Estimates for ideal, clean interfaces

With ML-estimated r²SCAN+rVV10, we obtain for P4/mmm NbIr(100) on P21/c LaTaO4(100) (remark: this method failed a lab check: work of separation) a W_sep of 2.21 J/m^2.
With ML-estimated r²SCAN+rVV10, we obtain for Fm-3m NdSb(100) on R-3m PdCoO2(01-15) a W_sep of 2.44 J/m^2.
With ML-estimated r²SCAN+rVV10, we obtain for Pm-3m TbHg (111) grown on F-43m AlSb (110) (remark: this method failed a lab check: work of separation) a W_sep of 1.84 J/m^2.
Calculations on Fd-3m LaRu2(111) on Pbcm PbO(100) with ML-estimated r²SCAN+rVV10 (remark: this method failed a lab check: work of separation) yield a W_sep of 0.95 J/m^2.